Estimates from a network trained on simulations for materials that may not exist (not calculations).

We ran ML-r2SCAN+rVV10 on lithium (110) (Im-3m) with a titanium (10-11) (P6_3/mmc) overlayer (remark: this method failed a lab check) and found that its work of interfacial separation is 2.0 J/m^2. When Mn2Co4BeSi [P4/mmm] is calculated with ML-r²SCAN, the predicted bandgap is 0.0 eV. When the Ca5Sb3/silicon (001) contact is calculated with ML-r2SCAN with HSE06 band edges (remark: this method failed a lab check), the n-type Schottky barrier height is 0.3 eV. When amorphous Sb47Nb24Ge21B8 oxide is calculated with ML-r2SCAN with HSE06's shift (remark: a learned potential made the glass; this method failed a lab check), the predicted Tauc-plot optical bandgap is 3.9 eV. When Fe68Zr21P11 glass is calculated with ML-r²SCAN (remark: a learned potential made the glass), the ΔEf is -0.2 eV atom⁻¹. When a neutral Si vacancy in LiSmMgZrSi3 [Pbam] (Si-rich) is calculated with ML-r²SCAN, the formation energy is 1.9 eV. We ran ML-r²SCAN on one zinc and one silver atom with their lattice sites swapped in CuAg2Zn4 [P1] (charge: 0) and found that its energy required to interchange two atoms on nearby lattice sites is 0.0 eV. We ran an ML model of a dielectric-dependent hybrid + SOC on silver niobate/SrZr0.25Sn0.75O3, (001) orientation, at the in-plane lattice constant of CaHfO3 (remark: this method failed a lab check) and found that its Ev(AgNbO3) - Ev(SrZr0.25Sn0.75O3) is 1.5 eV.